# Properties predicted by machine learning

Calculations on Ni6Mg2Y3La (Fmmm) with ML-DFT (r2SCAN) yield a root-mean-square Fermi velocity of 3.23 ×10⁵ m/s.

With ML-DFT (r2SCAN), we obtain for Ba3Pd7Mg2 (P4/nmm) a root-mean-square Fermi velocity of 5.07 ×10⁵ m/s.

Calculations on Cu7Ir (P4/mmm) with ML-DFT (r2SCAN) yield a root-mean-square Fermi velocity of 5.72 ×10⁵ m/s.

With ML-DFT (r2SCAN), we obtain for Ti2Mn2Mo (I4/mmm) a root-mean-square Fermi velocity of 3.46 ×10⁵ m/s.

With ML-DFT (r2SCAN), we obtain for Zr2Fe2BiSbMo9Pd9 (Cmmm) a root-mean-square Fermi velocity of 3.22 ×10⁵ m/s.

With ML-DFT (r2SCAN), we obtain for MgIrPt2 (Cmmm) a root-mean-square Fermi velocity of 6.83 ×10⁵ m/s.

Calculations on Mn4Zr3Ta (P4/mmm) with ML-DFT (r2SCAN) yield a root-mean-square Fermi velocity of 3.83 ×10⁵ m/s.

With ML-DFT (r2SCAN), we obtain for Rh6Pd3Zn7Be (P4mm) a root-mean-square Fermi velocity of 5.97 ×10⁵ m/s.